Estimates for ideal, clean interfaces

W(110) (Pm-3n)/orthorhombic Co2Si(100) was studied in ML-estimated r2SCAN+rVV10, where its work of separation equals 5.82 J/m².
Within ML-estimated r2SCAN+rVV10, tetragonal ZrH2(101)/cubic RbI(100) (remark: this method failed a lab check: work of separation) is found to have a work of separation of 0.28 J/m².